Estimates, from a fitted model

ML-estimated hardness [HV]:
Mn7GeSe12: 243
MgCeCuS3: 291
Mg2FeIr5Si2: 988
Cu0.95Au0.05: 289
Nb3Pd: 585
Ta0.01Ti0.06Nb1.93Fe0.07Pb0.94O6: 467
Ti0.25Tm0.75: 97
SiH2O3: 333
cubic HfZrTaVNbIr5 (No. 225): 948
Sr2Bi2Te2S3: 108
Pt0.9Ni0.1Sb0.57Ge1.35: 683
YP5: 624
Li3SbS4: 183
Lu3Fe5O12: 1200
Cd3S2Cl2: 77
EuB15: 2932
Fe2O5V: 785
HoCo3Ni: 445
Ga4SiC4: 1030
Zr6Be2Sn2C5: 661
MgCo0.94Rh0.06: 428
Zn3CrSi3P7: 746
ScSn5: 121
Nb0.85Ta0.15N0.98: 2284
Mg18.9Zn25Sn2.1: 409
Al2CaGeS6: 460
N0.033Ta0.297Fe0.22Ga0.45: 947
EuLaCuO3: 545
YMn2Ni2: 453
P7Fe6: 1002
Y2Rh6P: 639
La3AlAs4: 434